Estimated by a model fitted to DFT

{"compound": "P4/mmm FePt(001) on P4/mmm MnGa(001)", "method": "surrogate r2SCAN+rVV10", "work of interfacial separation [J m⁻²]": 5.63}